ML-r²SCAN + SOC predicts that C4H14N2O7S2Zn (P-1) has a valence spin splitting of 0.00 meV.
ML-r2SCAN gives Nb3O7 (Imma) a reflectance (dip in reflectance) of 10.3 %.
ML-r2SCAN gives CsAs<sub>3</sub>O<sub>8</sub> (C2/c) a distance to the next valence band of 0.060 eV.
ML-r²SCAN with HSE06 band edges gives an I-on-O substitution (I<sub>O</sub>) in zinc antimonite (ZnSb<sub>2</sub>O<sub>4</sub>) (P4<sub>2</sub>/mbc) (remark: further charges may be stable) a transition level below conduction band (+1/0) of 0.61 eV.